At the ML-r2SCAN level, non-crystalline WAlOxNy (W:Al = 70:30, O:N = 32:68) (remark: a learned potential made the glass) shows a static dielectric constant of 16.7.
According to ML-r2SCAN, non-crystalline Ge32Sb3Si65 (remark: a learned potential made the glass) has a static dielectric constant of 16.7.
At the ML-r2SCAN level, amorphous Mg35Ge22S43 (remark: a learned potential made the glass) shows a static dielectric constant of 12.8.
At the ML-r2SCAN level, non-crystalline HfAlMgOxNy (Hf:Al:Mg = 82:10:8, O:N = 84:16) (remark: a learned potential made the glass) shows a static dielectric constant of 19.6.
At the ML-r2SCAN level, non-crystalline TaAlHfYOxNy (Ta:Al:Hf:Y = 62:17:14:7, O:N = 68:32) (remark: a learned potential made the glass) shows a static dielectric constant of 20.9.
According to ML-r2SCAN, non-crystalline AlBaHfLaOxNy (Al:Ba:Hf:La = 63:19:10:8, O:N = 78:22) (remark: a learned potential made the glass) has a static dielectric constant of 12.5.
At the ML-r2SCAN level, non-crystalline Si0.64Al0.22B0.1Ti0.04O1.84 (remark: a learned potential made the glass) shows a static dielectric constant of 4.56.
At the ML-r2SCAN level, amorphous B53Hf32C8Ta7 oxide (remark: a learned potential made the glass) shows a static dielectric constant of 8.7.
According to ML-r2SCAN, non-crystalline Si–C–H (68 at.% Si, 24 at.% C and 8 at.% H, ρ = 2.586 g/cm³) (remark: a learned potential made the glass) has a static dielectric constant of 16.7.
According to ML-r2SCAN, non-crystalline As34S46Se20 (remark: a learned potential made the glass) has a static dielectric constant of 8.9.
At the ML-r2SCAN level, amorphous Sn53Si47 oxide (remark: a learned potential made the glass) shows a static dielectric constant of 8.5.
According to ML-r2SCAN, 73.4SiO2·13Y2O3·13.6GeO2 glass (remark: a learned potential made the glass) has a static dielectric constant of 6.83.
At the ML-r2SCAN level, non-crystalline Mo25O9Si66 (ρ = 2.331 g/cm³) (remark: a learned potential made the glass) shows a static dielectric constant of 17.8.
According to ML-r2SCAN, non-crystalline Ta0.51Ti0.46Bi0.03O2.24 (remark: a learned potential made the glass) has a static dielectric constant of 23.7.
According to ML-r2SCAN, non-crystalline Hf0.73Ta0.21Ti0.06O2.105 (remark: a learned potential made the glass) has a static dielectric constant of 19.5.
At the ML-r2SCAN level, amorphous In41Te5Se54 (remark: a learned potential made the glass) shows a static dielectric constant of 18.1.